Estimates from a network trained on simulations for materials that may not exist (not simulated directly)

ML-r2SCAN+rVV10 run on non-crystalline Mg0.81Hf0.19OxNy (N/(N+O) = 0.37) (remark: a learned potential made the glass) finished: formation energy relative to the pure elements = -2.28 eV per atom